compound	space group	theory	highest transverse thin-film piezoelectric coefficient e31,f [C/m²]
monoclinic Ag₂B₂Se₃S	C2	ML-r2SCAN	0.60
Cu2SiSe2S	Cmc21	ML-r2SCAN	0.159
hexagonal SnCuTh₃Te₇	P6₃	ML-r2SCAN	0.65
Na2HfTiO6	P4mm	ML-r2SCAN	1.16